crystal & symmetry & system & functional & result \\
\hline
tetragonal MgPt$_{3}$ intermetallic & #139 & (112) face & ML-DFT-r2SCAN & E$_{ads}$ of OH (r2SCAN) -0.13 eV \\
tetragonal SnMoSrSe$_{2}$S$_{2}$ & #125 & - & ML-DFT-r2SCAN & shear modulus 22.7 GPa \\
Ge dissolved in Co (hcp) at 800 K & - & - & ML-DFT-r2SCAN & grain boundary segregation free energy -0.28 eV \\
hexagonal gallium palladium barium germanide (Ga$_{3}$Pd$_{3}$BaGe$_{2}$) & #189 & - & ML-DFT-r2SCAN & shear modulus 28.9 GPa \\